Estimated by a model fitted to DFT

According to ML-estimated HSE06, B on Si's site next to Zr on Si's site in orthorhombic Si2N2O (remark: shallow levels aren't counted) has a thermodynamic -2/-3 level above the valence band of 6.46 eV.
At the ML-predicted HSE06 level, the B_Si-C_N complex in β-Si3N4 shows a binding energy (positive if they attract) (between neutral defects) of 1.9 eV.
According to ML-predicted HSE06, a Se atom occupying a N site paired with the N vacancy in hexagonal BN has a binding energy (positive if they attract) (between neutral defects) of 3.17 eV.
At the ML-r2SCAN level, Ag_Ga + V_Ga complex in charge state -5 in GaN [P63mc] (wurtzite) shows a migration enthalpy of 2.09 eV.
At the estimated HSE06 level, the first-neighbour pair formed by Ni at an interstitial site and one O atom in an interstitial position in silicon shows a pair binding energy at total charge 0 of 0.36 eV.
According to ML-predicted HSE06, the nearest-neighbour pair of Sc substituting for Mo and F at an interstitial site in bulk 2H-MoS2 has a binding energy in the neutral charge state of 0.41 eV.
According to ML-predicted HSE06, the 0 state of the Fe interstitial in quartz-type GeO2 has a migration barrier of 0.35 eV.
According to surrogate HSE06, Ge on Mg's site next to a vacancy of Mg in MgO [Fm-3m] has a stabilization energy of the pair in Ge_Mg(+2) + v_Mg(0) → Ge_Mg–v_Mg(+2) of 0.73 eV.
According to estimated HSE06, Zr on Hf's site next to interstitial Mn in monoclinic HfO2 has a binding energy in the neutral charge state of 0.08 eV.
According to ML-estimated HSE06, N on the Ge sublattice adjacent to the Ni interstitial in diamond-cubic Ge [Fd-3m] has a Fermi-level-dependent binding energy at the conduction band's bottom of 0.79 eV.
At the ML-estimated HSE06 level, the Ta-on-Al substitution with one Mg atom in place of a host Al atom as its nearest neighbour in wurtzite AlN shows a stabilization energy of the pair in Mg_Al(-1) + Ta_Al(0) → Mg_Al–Ta_Al(-1) of 0.12 eV.
At the surrogate r2SCAN level, Sr_Ru–V_Ru pair in Ru [P63/mmc] (hcp) shows a migration barrier of 2.6 eV.
According to ML-predicted HSE06, zirconium in place of one gallium atom next to a vacancy on the antimony site in GaSb-I has a binding energy of the neutral pair of 1.32 eV.
According to estimated HSE06, B on interstitial sites carrying total charge +1 in α-quartz SiO2 has an energy barrier for diffusion (excluding formation) of 1.49 eV.
According to surrogate HSE06, a complex of Be in place of one In atom and Zn in place of one In atom in bixbyite In2O3 [Ia-3] has a binding energy (positive if they attract) (between neutral defects) of 1.09 eV.
According to surrogate HSE06, the first-neighbour pair formed by Fe at a site normally held by Ga and the Ba-on-Ga substitution in beta-Ga2O3 [C2/m] (remark: shallow levels aren't counted) has a 0/-1 level relative to the VBM of 1.53 eV.
According to ML-predicted HSE06, P substituting for Ti with an interstitial H atom as its nearest neighbour in antiferrodistortive SrTiO3 has a pair binding energy for a Fermi level at the conduction band's bottom of 0.4 eV.
According to ML-predicted HSE06, Se on O's site next to Si on Sc's site in cubic Sc2O3 [Ia-3] (remark: shallow levels aren't counted) has a transition level above valence band (+1/-1) of 5 eV.
According to estimated HSE06, Fe at an interstitial site adjacent to N at a site normally held by O in fluorite CeO2 (remark: shallow levels aren't counted) has a 0/-1 thermodynamic level (from VBM) of 3.21 eV.
At the surrogate HSE06 level, Sc on W's site next to a vacancy of W in bulk 2H-WS2 (remark: shallow levels aren't counted) shows a thermodynamic -1/-2 level above the valence band of 0.63 eV.
According to estimated HSE06, the 1NN complex of an interstitial Na atom with substitutional Ba on the Zr site in monoclinic ZrO2 has a binding energy of the pair in charge state -1 of 0.65 eV.
According to estimated r2SCAN, S on interstitial sites in the +2 charge state in Al2O3 [C2/m] (θ-phase) has a migration barrier of 0.73 eV.
At the ML-HSE06 level, Mg on Si's site next to Te on O's site in zircon (ZrSiO4) shows a binding energy, neutral complex from neutral partners of 3.53 eV.
According to ML-estimated HSE06, Sc on the Al sublattice in the first coordination shell of Y on the La sublattice in rhombohedral LaAlO3 has a binding energy (positive if they attract) (Sc_Al(+1) + Y_La(0) → Sc_Al–Y_La(+1)) of 0.13 eV.
According to estimated HSE06, a nearest-neighbor pair of substitutional Na on the Si sublattice and a Cu_Hf substitution in hafnon (HfSiO4) (remark: shallow levels aren't counted) has a transition level above valence band (+2/+1) of 0.03 eV.
According to estimated HSE06, an extra Fe atom between lattice sites immediately neighbouring Sn at a site normally held by Zn in ZnTe [F-43m] has a binding energy of the neutral pair of 0.27 eV.
According to ML-HSE06, Be on In's site next to W on Ga's site in InGaZnO4 [P2/m] (an ordered alloy) (remark: shallow levels aren't counted) has an energy of the +2/+1 transition above the valence band top of 2.37 eV.
According to surrogate HSE06, In on C's site next to interstitial K in 4H-SiC has an energy gain upon In_C(-1) + K_i(+1) → In_C–K_i(0) of 0.83 eV.
According to ML-estimated r2SCAN, lithium migration by the vacancy mechanism in Au [Fm-3m] (fcc, on Au's site, paired with a vacancy of Au) has a migration barrier of 0.47 eV.
According to ML-HSE06, the Re_Ti substitutional defect immediately neighbouring Te substituting for O in anatase TiO2 has a reaction energy gain for Re_Ti(+2) + Te_O(0) → Re_Ti–Te_O(+2) of 0.07 eV.
At the ML-predicted HSE06 level, H on C's site next to interstitial K in C [Fd-3m] shows a binding energy in the neutral charge state of 7.86 eV.
According to surrogate r2SCAN, the Al_N-V_N pair in TaN (WC-type) has a migration enthalpy of 4.85 eV.